amorphous magnesium tin zinc silicon oxide (Sn/(Mg+Sn+Zn+Si) = 0.33, Zn/(Mg+Sn+Zn+Si) = 0.19, Si/(Mg+Sn+Zn+Si) = 0.08) was studied in ML-r2SCAN with HSE06's shift (remark: a learned potential made the glass; this method failed a lab check), where its estimated Tauc gap equals 3.07 eV.

Within ML-r2SCAN with HSE06's shift, amorphous In89Sn7W4 oxide (remark: a learned potential made the glass; this method failed a lab check) is found to have an estimated Tauc gap of 2.31 eV.

amorphous Bi–P–Te (21 at.% Bi, 50 at.% P and 29 at.% Te) was studied in ML-r2SCAN with HSE06's shift (remark: a learned potential made the glass; this method failed a lab check), where its estimated Tauc gap equals 0.67 eV.

Within ML-r2SCAN with HSE06's shift, amorphous Ge–Te–Se (39 at.% Ge, 43 at.% Te and 18 at.% Se) (remark: a learned potential made the glass; this method failed a lab check) is found to have an estimated Tauc gap of 0.58 eV.

amorphous GeAlON (26.8 at.% Ge, 13.8 at.% Al, 29.7 at.% O and 29.7 at.% N) was studied in ML-r2SCAN with HSE06's shift (remark: a learned potential made the glass; this method failed a lab check), where its estimated Tauc gap equals 3.61 eV.

Within ML-r2SCAN with HSE06's shift, amorphous strontium hafnium zirconium oxide (Hf/(Sr+Hf+Zr) = 0.37, Zr/(Sr+Hf+Zr) = 0.22) (remark: a learned potential made the glass; this method failed a lab check) is found to have an estimated Tauc gap of 5.37 eV.

amorphous Sr76Al24 oxynitride with 17% N was studied in ML-r2SCAN with HSE06's shift (remark: a learned potential made the glass; this method failed a lab check), where its estimated Tauc gap equals 3.04 eV.

amorphous Zn–In (79 at.% Zn and 21 at.% In) was studied in ML-r2SCAN with HSE06's shift (remark: a learned potential made the glass; this method failed a lab check), where its estimated Tauc gap equals 1.43 eV.